ML estimates.

| Crystal | Method | Remark | Energy of formation ΔEf [eV atom⁻¹] |
|---|---|---|---|
| a-LaZrSiOxNy (La:Zr:Si = 76:14:10, O:N = 66:34) | ML-r²SCAN+rVV10 | a learned potential made the glass | -2.88 |
| a-Cu0.32Si0.32C0.27H0.09 (2.905 g/cm3) | ML-r²SCAN+rVV10 | a learned potential made the glass | 0.21 |
| amorphous B56Ni33Si11 oxide | ML-r²SCAN+rVV10 | a learned potential made the glass | -2.35 |
| a-P0.39B0.24Ga0.21Sn0.16O1.97 | ML-r²SCAN+rVV10 | a learned potential made the glass | -2.24 |
| a-B–H (74 at.% B and 26 at.% H, 2.133 g/cm3) | ML-r²SCAN+rVV10 | a learned potential made the glass | 0.15 |
| amorphous Y0.55W0.45 alloy (2.686 g/cm3) | ML-r²SCAN+rVV10 | a learned potential made the glass | 0.47 |
| a-Hf0.43Si0.4Nb0.17O2.085 | ML-r²SCAN+rVV10 | a learned potential made the glass | -3.24 |
| a-Ge0.35Sb0.37Te0.28 | ML-r²SCAN+rVV10 | a learned potential made the glass | 0.11 |
| a-In0.19Se0.15S0.66 | ML-r²SCAN+rVV10 | a learned potential made the glass | -0.20 |
| a-Zn0.57Si0.22Mg0.21O1.22 | ML-r²SCAN+rVV10 | a learned potential made the glass | -2.25 |
| a-Ge0.2Si0.51Sb0.29 | ML-r²SCAN+rVV10 | a learned potential made the glass | 0.21 |
| a-As0.47Sb0.53 | ML-r²SCAN+rVV10 | a learned potential made the glass | 0.10 |
| amorphous Ge28Nb9S63 | ML-r²SCAN+rVV10 | a learned potential made the glass | -0.36 |
| amorphous Co0.43Mn0.4B0.17 alloy | ML-r²SCAN | a learned potential made the glass | -0.01 |
| amorphous Mg78Ge22 oxide | ML-r²SCAN+rVV10 | a learned potential made the glass | -2.59 |
| a-Zn0.66P0.18B0.08Si0.08O1.39 | ML-r²SCAN+rVV10 | a learned potential made the glass | -2.07 |
| amorphous Si92H8 at 2.291 g/cm³ | ML-r²SCAN+rVV10 | a learned potential made the glass | 0.27 |
| amorphous Ni0.3Ta0.28Co0.27Cu0.15 alloy | ML-r²SCAN | a learned potential made the glass | 0.01 |
| a-Al0.87B0.13O1.5 | ML-r²SCAN+rVV10 | a learned potential made the glass | -3.13 |
| a-SiNbOxNy (Si:Nb = 90:10, O:N = 81:19) | ML-r²SCAN+rVV10 | a learned potential made the glass | -2.51 |
| a-Zr0.5Sr0.34La0.16O1.58 | ML-r²SCAN+rVV10 | a learned potential made the glass | -3.56 |
| a-Ta0.5Y0.29W0.21O2.315 | ML-r²SCAN+rVV10 | a learned potential made the glass | -3.06 |
| a-B0.7Ta0.3O1.8 | ML-r²SCAN+rVV10 | a learned potential made the glass | -2.68 |
| a-Hf0.45Nb0.43Al0.12O2.155 | ML-r²SCAN+rVV10 | a learned potential made the glass | -3.27 |
| amorphous Ge34Sb26Se40 | ML-r²SCAN+rVV10 | a learned potential made the glass | -0.05 |
| amorphous Cu61Zn39 oxide | ML-r²SCAN+rVV10 | a learned potential made the glass | -1.24 |
| a-BCaOxNy (B:Ca = 67:33, O:N = 89:11) | ML-r²SCAN+rVV10 | a learned potential made the glass | -2.65 |
| amorphous Co0.52Fe0.37B0.11 alloy | ML-r²SCAN | a learned potential made the glass | 0.05 |
| a-SrZrOxNy (Sr:Zr = 94:6, O:N = 39:61) | ML-r²SCAN+rVV10 | a learned potential made the glass | -1.60 |
| a-Sn0.52Al0.32In0.16O1.76 | ML-r²SCAN+rVV10 | a learned potential made the glass | -2.17 |
| amorphous Fe0.78Co0.13P0.09 alloy | ML-r²SCAN | a learned potential made the glass | 0.00 |
| amorphous Ir0.83C0.17 alloy (2.389 g/cm3) | ML-r²SCAN+rVV10 | a learned potential made the glass | 0.33 |